Surrogate-model predictions for possibly hypothetical materials (not calculations):

Crystal; Space group; Method; Remark; Result
Sb3Ru in contact with a-SiO2; -; ML-r²SCAN; a learned potential made the glass; ideal work of separation with unrelaxed surfaces 0.0 J/m2
glassy Ga42Se22S36 (at.%); -; ML-r2SCAN+rVV10; a learned potential made the glass; energy of formation ΔEf -0.6 eV per atom
cubic Cu3Au(100)/hexagonal Mg(10-10); -; ML-r2SCAN+rVV10; this method failed a lab check; work of interfacial separation 2.6 J/m2
glassy Mg0.5Si0.5O1.29N0.14; -; an ML model of a learned potential; -; dens. 2.7 g/cm3
Tm2Te8PtPb4; #36; ML-r2SCAN+rVV10; -; bulk elastic modulus 38 GPa
(11-28) W2Ti3B4C3 surface; #187; ML-r²SCAN; -; E_vac − EF 4.2 eV
melt-quenched amorphous Fe46W16B38 (at.%); -; ML-r²SCAN; a learned potential made the glass; energy of formation ΔEf 0.0 eV per atom
BaHfxGe1−xO3 (x = 0.75)/KNbO3 on a (001) CaTiO3 substrate; -; an ML model of a dielectric-dependent hybrid with spin–orbit coupling; this method failed a lab check; valence band discontinuity ΔEv (positive if higher in the first layer) 0.0 eV
glassy La2O3–Ta2O5–Al2O3–SiO2 (33 mol% La2O3, 24.1 mol% Ta2O5, 21.4 mol% Al2O3, 21.4 mol% SiO2); -; an ML model of a learned potential; -; dens. 5.8 g/cm3
CrSCl; #88; ML-r2SCAN+rVV10; -; formation energy -1.2 eV per atom
(110) FeEr2Sb2N surface; #6; ML-r²SCAN; -; E_vac − EF 4.0 eV
glassy MgO–SiO2–Y2O3 (53.3 mol% MgO, 44.1 mol% SiO2, 2.6 mol% Y2O3); -; ML-HSE; a learned potential made the glass; predicted bandgap energy with band tails included 5.4 eV
KNbO3/KTaxNb1−xO3 (x = 0.75) on a (001) LaScO3 substrate; -; an ML model of a dielectric-dependent hybrid with spin–orbit coupling; this method failed a lab check; valence band discontinuity ΔEv (positive if higher in the first layer) 0.2 eV
Sn4As3/Ga2AsP(001) Schottky junction; -; ML-r²SCAN; -; interface energy 0.6 J/m2
MnYOTe; #67; ML-r²SCAN; -; CBM effective mass 2.3 m₀
AlxGa1−xSb (x = 0.25)/InxAl1−xSb (x = 0.125) on a (001) In0.5625Al0.4375As substrate; -; ML-HSE06 with spin–orbit coupling; this method failed a lab check; conduction band discontinuity ΔEc (positive if higher in the second layer) -0.1 eV